These calculated values have been blurred a little, so none is exact.

Next is B migration by the interstitial mechanism in HfZrO4 (Pc, ordered ferroelectric, charge -1), where approximate r2SCAN puts the upper bound on the migration barrier (in all three dimensions) at about 3.36 eV.
When W interstitial migration in wurtzite gallium(III) nitride (q=+3, unpaired electrons: 1) is treated with approximate HSE06, the migration barrier (within the (0 0 1) plane) is about 1.1 eV.
The short answer is that the approximate HSE06 binding energy (positive if they attract) (between neutral defects) for O replacing N neighboring a H interstitial in β-trisilicon tetranitride (remark: the host may rearrange around O_N–H_i(0); the host may rearrange around O_N(0)) is 4.3 eV.
For tetragonal Ba2ZnN2(110) grown on orthorhombic Ba2ZnSb2(110), approximate r2SCAN+rVV10 with HSE06 band edges gives the conduction offset (film less substrate) as -0.73 eV.
In the case of Si on Hf's site next to a vacancy of O in HfO2 (Pca21), the binding energy (positive if they attract) (Si_Hf(0) + v_O(+2) → Si_Hf–v_O(+2)) from approximate PBE0 is about 1.3 eV.
With the approximate r2SCAN+rVV10 with HSE06 band edges functional, the electron barrier for the MoSi2(110)–ML MoSi2N4 interface (remark: this method failed a lab check: a barrier's change between two contacts, against spectra) works out to -0.02 eV.
With approximate HSE06, the binding energy (positive if they attract) (Fermi level at the conduction band's bottom) for a tellurium divacancy in zincblende zinc telluride (remark: v_Te–v_Te can rearrange into a lower defect; v_Te can rearrange into a lower defect) is about 0.67 eV.
If approximate HSE06+SOC is used for the B-doped a-Ti0.50(Si,Ge)0.50 contact on Si0.5Ge0.5 (wide sample 6, dopant on Ge site 6 in layer 1, coordination 1 Ti + 1 Ge + 2 Si), the resulting segregation energy from the bulk is 0.0 eV.
In this work, the segregation energy per defect for a Σ17(334) grain boundary in Mo with C in hole 1 at the approximate LDA (VASP, on a learned potential's structure, mesh ang: 32) level is about -2.38 eV.
Q: What is the approximate HSE06 transition level below conduction band (+1/0) for Be on Si's site next to interstitial F in 4H-SiC (P63mc) (remark: the host may rearrange around Be_Si–F_i(+1); Be_Si–F_i can rearrange into a lower defect)? A: 2.59 eV.
In the approximate r2SCAN with HSE06 band edges description of a film of Ca5Ag3 on Si(110) (remark: this method failed its lab check), the hole barrier is 0.6 eV.
With exchange and correlation described by approximate HSE06, the shift of the band offsets (Al0.25Ga0.75As less GaAs) for the chlorine interstitial at the interface between Al0.25Ga0.75As and the GaAs(001) substrate (1.56×10¹⁴ per cm²) is 0.0 eV.
We consider B substituting for Ge or Si at the Si0.75Ge0.25/Si(110) heterointerface (0.6×10¹⁴ per cm²) (remark: the alloy is an ordered stand-in), for which the approximate r2SCAN segregation energy (from the interior of Si) is -0.11 eV.
